Calculated results with some random noise added

| crystal | symmetry | case | method | remark | result |
|---|---|---|---|---|---|
| α-quartz SiO2 | P3221 | first-neighbour pair formed by a single Sn atom replacing Si and an interstitial F atom | approximate HSE06 | Sn_Si–F_i can rearrange into a lower defect; F_i can rearrange into a lower defect | neutral binding energy 0.06 eV |
| In0.5Ga0.5As, with In and Ga in alternate (001) planes (the real alloy is mostly random) | - | complex of a silicon atom occupying a gallium site and a V_Ga vacancy | approximate HSE06 | Si_Ga–v_Ga can rearrange into a lower defect; v_Ga can rearrange into a lower defect | binding energy, neutral complex from neutral partners 0.99 eV |
| 4H-SiC | P63mc | N on C's site next to P on Si's site | approximate HSE06 | - | binding energy (positive if they attract) (between neutral defects) 1.91 eV |
| wurtzite AlN | P63mc | complex of substitutional Zn on the Al sublattice and an extra, interstitial H atom | approximate HSE06 | - | binding energy at E_F = the valence band's top 0.07 eV |